Machine-learning estimates, not calculations

* film of Cu3VS4(110) on titanium dioxide (101) (I4_1/amd): estimated r²SCAN+rVV10 work of separation 0.68 J/m²
* film of Cu3Au(111) on Al-terminated γ-LiAlO2-type lithium aluminate (101): estimated r²SCAN+rVV10 (remark: this method failed a lab check: a work of adhesion's change between two substrates) work of separation 1.15 J/m²
* film of actinium(111) on indium phosphide (111)B: estimated r²SCAN+rVV10 (remark: this method failed a lab check: work of separation) work of separation 2.42 J/m²
* film of zirconium nitride (100) on niobium phosphide (101): estimated r²SCAN+rVV10 work of separation 2.21 J/m²
* film of silver(110) on tetragonal molybdenum dioxide (001): estimated r²SCAN+rVV10 work of separation 1.27 J/m²
* film of AlInP2(112) [zincblende (110)] on copper vanadium selenide (110): estimated r²SCAN+rVV10 work of separation 0.96 J/m²
* film of copper indium sulfide (101) on SrGd2O4(001): estimated r²SCAN+rVV10 work of separation 0.76 J/m²
* film of neodymium gallate (100) on copper zinc germanium selenide (001): estimated r²SCAN+rVV10 work of separation 0.76 J/m²
* film of Nb5Se4(110) on Ba2ZnBi2(010): estimated r²SCAN+rVV10 (remark: this method failed a lab check: work of separation) work of separation 0.63 J/m²
* film of yttrium(0001) on rock salt-type hafnium nitride (001): estimated r²SCAN+rVV10 (remark: this method has passed no lab check, and failed one on pairs that react) work of separation 2.56 J/m²
* film of ruthenium aluminide (110) on Ca-terminated orthorhombic perovskite-type calcium titanate (010): estimated r²SCAN+rVV10 (remark: this method failed a lab check: a work of adhesion's change between two substrates) work of separation 1.08 J/m²
* film of platinum digermanide (101) on manganese bismuth (10-10): estimated r²SCAN+rVV10 work of separation 1.47 J/m²
* Fm-3m Ag(100) on C2/m In2Ge2O7(010): estimated r²SCAN+rVV10 (remark: this method failed a lab check: work of separation) work of separation 1.27 J/m²
* film of iron monostannide (10-10) on tin selenide (100) (Pnma): estimated r²SCAN+rVV10 (remark: this method failed a lab check: work of separation) work of separation 0.8 J/m²
* film of cubic cadmium selenide (110) on Si3Ge(112) [diamond structure (110)]: estimated r²SCAN+rVV10 work of separation 1.23 J/m²
* film of HgIn(10-14) on aluminum antimonide (110): estimated r²SCAN+rVV10 (remark: this method failed a lab check: work of separation) work of separation 0.95 J/m²
* P6/mmm LaCu2(10-11) on I4/mmm ZrAl3(001): estimated r²SCAN+rVV10 work of separation 2.62 J/m²
* film of PtSn2(111) on Co2FeAl(110): estimated r²SCAN+rVV10 work of separation 2.19 J/m²
* film of Cs2PtC2(11-20) on silica(001) (P4_12_12): estimated r²SCAN+rVV10 work of separation 2.11 J/m²
* film of gadolinium niobate (110) on tin telluride (100): estimated r²SCAN+rVV10 work of separation 0.48 J/m²
* Pm-3m NbRh3(100) on I4/mmm WSi2(001): estimated r²SCAN+rVV10 work of separation 5.15 J/m²
* V(110) on NiGe(111) (MnP structure): estimated r²SCAN+rVV10 (remark: this method has passed no lab check, and failed one on pairs that react) work of separation 4.03 J/m²
* film of zinc(0001) on fluorite-type cadmium fluoride (111): estimated r²SCAN+rVV10 (remark: this method failed a lab check: a work of adhesion's change between two substrates) work of separation 0.65 J/m²
* P4/mmm TiAl(101) on P-3m1 Ba5Ta4O15(0001): estimated r²SCAN+rVV10 (remark: this method failed a lab check: work of separation) work of separation 1.09 J/m²